A fitted model's guesses for materials that may not exist (not calculations).

BiNa3O3 in I-43m
functional: ML-r2SCAN
predicted E_gap: 3.37 eV

Mg2Y/Ge(001) contact
functional: ML-r2SCAN with HSE06 band edges
remark: this method failed a lab check
barrier height Φ_Bn: 0.27 eV

Sc4As2O9 in P-3c1
functional: ML-r2SCAN+U and HSE06
high-frequency dielectric constant: 4.14

RbCaF3(100)/orthorhombic BiScO3(010), fit 3
functional: ML-r2SCAN+rVV10 with HSE06 band edges
valence band offset of RbCaF3 with respect to BiScO3: -3.46 eV

Au2IrY in I4/mmm
functional: ML-r2SCAN
intrinsic resistivity at 300 K: 13.5 micro-ohm cm

amorphous Si–K–B–O–N (30 at.% Si, 6.9 at.% K, 3.7 at.% B, 40.4 at.% O and 19 at.% N)
functional: ML-r2SCAN+rVV10
remark: a learned potential made the glass
ΔE_form: -2.21 eV atom⁻¹

HgZnSbI in Pmma, (001) surface
functional: ML-r2SCAN+rVV10
ionization potential: 5.41 eV

FeSiAsP in Pnma, (021)-oriented surface, from the bulk band edges
functional: ML-r2SCAN
ionization potential: 5.18 eV

IrSn2/InP(001) contact
functional: ML-r2SCAN
energy per unit interface area: 0.91 J m⁻²

RhSi(110)/SrAl4O7(110) stack
functional: ML-r2SCAN+rVV10 with HSE06 band edges
remark: this method failed a lab check
barrier height Φ_Bn: 1.84 eV

Pt5Sn in Cmmm, (131)-oriented surface
functional: ML-r2SCAN
r²SCAN adsorption energy of OOH: 3.74 eV

Re-ended rhenium diboride-type ReB2(0001) covered by CuAu(101)
functional: ML-r2SCAN+rVV10
remark: this method failed a lab check
reversible work per unit area to separate the interface into two free surfaces: 3.64 J m⁻²

In6Ba4O13 in Iba2
functional: ML-HSE06
high-frequency dielectric constant: 4.04

lanthanum sesquioxide (La2O3) in C2/m, (711)-oriented surface
functional: ML-r2SCAN
ionization potential: 5.19 eV

Ni2Ca3Ge7 in Cmmm
functional: ML-r2SCAN
predicted E_gap: 0.00 eV

Ag2Li3 in P4/mmm, (102)-oriented surface
functional: ML-r2SCAN
hydrogen adsorption energy calculated with the r²SCAN functional: -0.49 eV